Task: estimate the ML-HSE06 result for BaTeNF5 [Cm] (remark: without LO-TO splitting).
Answer: top optical phonon 1327 cm⁻¹

Task: estimate the ML-PBEsol+U result for Sr6Bi2ON [Fm-3m] (remark: without LO-TO splitting).
Answer: top optical phonon 354 cm⁻¹

Q: What does ML-r²SCAN give for Zn3Te2O9 [Pm-3] (remark: without LO-TO splitting)?
A: The top optical phonon is 782 cm⁻¹.

Task: estimate the ML-r²SCAN result for TbDyCdO$_{4}$ [I222, No. 23] (remark: without LO-TO splitting).
Answer: top optical phonon 588 cm⁻¹

Q: What does ML-r2SCAN+rVV10 give for CsTiPSe5 [P-1] (remark: without LO-TO splitting)?
A: The top optical phonon is 478 cm⁻¹.

Task: estimate the ML-r²SCAN result for SrNd2Ga2O7 [P2] (remark: without LO-TO splitting).
Answer: top optical phonon 726 cm⁻¹

Task: estimate the ML-r²SCAN result for FrNO$_{2}$ [P2$_{1}$/c, No. 14] (remark: without LO-TO splitting).
Answer: top optical phonon 1372 cm⁻¹

Q: What does ML-r²SCAN give for MoN2 [P42/mnm] (remark: without LO-TO splitting)?
A: The top optical phonon is 994 cm⁻¹.

Task: estimate the ML-r²SCAN result for RbZnP [P6$_{3}$/mmc, No. 194] (remark: without LO-TO splitting).
Answer: top optical phonon 306 cm⁻¹

Q: What does ML-r2SCAN+U give for Zn$_{2}$Mn$_{2}$Nb$_{2}$O$_{9}$ [P-3c1, No. 165] (remark: without LO-TO splitting)?
A: The top optical phonon is 769 cm⁻¹.

Task: estimate the ML-r²SCAN result for GaSn15O32 [Fmmm] (remark: without LO-TO splitting).
Answer: top optical phonon 771 cm⁻¹

Task: estimate the ML-r²SCAN result for PdY$_{2}$ [R-3m, No. 166] (remark: without LO-TO splitting).
Answer: top optical phonon 148 cm⁻¹